Output of a DFT surrogate (not simulated directly).

At the ML-DFT (r2SCAN) level, O19Sr4Ta6 in #197 shows a thin-film piezo coefficient e31f (max.) of 1.40 C/m2.
At the ML-r²SCAN and HSE06 level, CaTiNpO6 in P312 shows a thin-film piezo coefficient e31f (max.) of 0.47 C/m2.